Estimated by a model fitted to DFT

[ML-r²SCAN+rVV10] orthorhombic TaNi3 (001) on a cubic NdHg (110) substrate: ideal work of separation = 2.96 J/m2
[ML-r²SCAN+rVV10] trigonal La2O2S (0001) on an orthorhombic Sr2Si (100) substrate: ideal work of separation = 0.59 J/m2
[ML-r²SCAN+rVV10] cubic HoHg (111) on a cubic TiRu (111) substrate: ideal work of separation = 3.61 J/m2
[ML-r²SCAN+rVV10] orthorhombic KO (111) on a triclinic In4Sn3O12 (001) substrate: ideal work of separation = 0.96 J/m2
[ML-r²SCAN+rVV10] cubic AlSb (100) on an orthorhombic Ba2In2O5 (100) substrate: ideal work of separation = 4.1 J/m2
[ML-r²SCAN+rVV10] hexagonal Ti2GaN (0001) on a cubic Cs2TeBr6 (111) substrate (remark: this method failed a lab check: work of separation): ideal work of separation = 1.77 J/m2
[ML-r²SCAN+rVV10] tetragonal ZrH2 (101) on a hexagonal CuS (0001) substrate: ideal work of separation = 1.76 J/m2
[ML-r²SCAN+rVV10] tetragonal Nb4O5 (101) on a hexagonal SrCuAs (10-10) substrate (remark: this method failed a lab check: work of separation): ideal work of separation = 1.51 J/m2
[ML-r²SCAN+rVV10] Cu (111) on TiSi (001) (remark: this method has passed no lab check, and failed one on pairs that react): ideal work of separation = 2.85 J/m2
[ML-r²SCAN+rVV10] TiSi2 (001) (Fddd) on a cubic Rb2S (111) substrate (remark: this method failed a lab check: work of separation): ideal work of separation = 0.44 J/m2
[ML-r²SCAN+rVV10] TiSi2 (001) (Fddd) on a cubic Na (110) substrate: ideal work of separation = 0.95 J/m2
[ML-r²SCAN+rVV10] tetragonal HfSiS (001) on a hexagonal TaSi2 (10-11) substrate: ideal work of separation = 0.98 J/m2
[ML-r²SCAN+rVV10] tetragonal NbRu (110) on a cubic SmRh (100) substrate: ideal work of separation = 4.51 J/m2
[ML-r²SCAN+rVV10] tetragonal CuAu (101) on an orthorhombic ZrSi2 (010) substrate: ideal work of separation = 2.92 J/m2
[ML-r²SCAN+rVV10] cubic BN (110) on a TiO2 (101) (I4_1/amd) substrate: ideal work of separation = 1.34 J/m2
[ML-r²SCAN+rVV10] trigonal Zr5Te6 (11-20) on a cubic TmTl (110) substrate: ideal work of separation = 1.59 J/m2